formula; space group; case; theory; surface energy per unit area [J m-2]
Rb3BP2(111) surface; C2/c, #15; -; ML-r²SCAN+rVV10; 0.31
Cs2NaYBr6; I4/m; (100) surface; ML-DFT-r2SCAN; 0.19
MoMn3C(114) surface; P-4m2, #115; -; ML-DFT-r2SCAN; 2.07
FeCo3Al2(10-12) surface; P-3m1, #164; -; ML-DFT-r2SCAN; 2.43
BaCaTi2O6(100) surface; P4mm, #99; -; ML-DFT-r2SCAN; 1.16
Mg6Sc2Zn3Ga3Mo2(01-11) surface; P3, #143; -; ML-DFT-r2SCAN; 1.19
Al11S16; P-4m2; (112) surface; ML-DFT-r2SCAN; 0.44
CsRbHg2F8(110) surface; I-4, #82; -; ML-DFT-r2SCAN; 0.18
Mg2AsBr(101) surface; I-42d, #122; -; ML-r²SCAN+rVV10; 0.53
V3Co4Ir3Ru3Rh5(11-2) surface; Cm, #8; -; ML-DFT-r2SCAN; 2.54
SiB5CP5(11-20) surface; P3m1, #156; -; ML-r²SCAN+rVV10; 2.34
HfNb2Fe(110) surface; Fm-3m, #225; -; ML-DFT-r2SCAN; 1.95
ScTi2AlC; P4/mmm; (113) surface; ML-DFT-r2SCAN; 2.25
KMgAsO4(210) surface; Pc, #7; -; ML-DFT-r2SCAN; 0.68
PbSn2GeTe4(201) surface; Cm, #8; -; ML-r²SCAN+rVV10; 0.35
LuTa6Cl18; R-3; (2-1-16) surface; ML-r²SCAN+rVV10; 0.30